These calculated values have been blurred a little, so none is exact

{"compound": "baddeleyite-type HfO₂", "system": "complex of F at the O position and N at the O position (F_O–N_O)", "method": "approximate HSE06", "pair binding energy (neutral pair from neutral constituents, energy released on pairing) [eV]": 4.47}
{"compound": "bromellite (BeO)", "system": "beryllium divacancy (V_Be–V_Be)", "method": "approximate HSE06", "remark": "v_Be–v_Be(-4) may not be converged; v_Be–v_Be can rearrange into a lower defect", "pair binding energy (V_Be[−2] + V_Be[−2] ⇌ (V_Be-V_Be)[−4], energy released on pairing) [eV]": -2.24}
{"compound": "low quartz (O₂Si)", "system": "complex of As at the Si position and Ga at the Si position (As_Si–Ga_Si)", "method": "approximate HSE06", "pair binding energy (EF at the CBM, energy released on pairing) [eV]": -0.63}
{"compound": "zinc-blende GeSi", "system": "complex of Sn at the Ge position and a Si vacancy (Sn_Ge–V_Si), modeled as an ordered alloy", "method": "approximate HSE06", "remark": "Sn_Ge(0) can rearrange into a lower defect", "pair binding energy (Sn_Ge[0] + V_Si[−1] ⇌ (Sn_Ge-V_Si)[−1], energy released on pairing) [eV]": 0.85}